## ScPd3 on AlP(001)
ML-r²SCAN with HSE06 band edges results
remark: this method failed a lab check
n-type Schottky barrier height: 0.6 eV

## Zr5Ge3 on InP(001)
ML-r²SCAN with HSE06 band edges results
remark: this method failed a lab check
n-type Schottky barrier height: 0.4 eV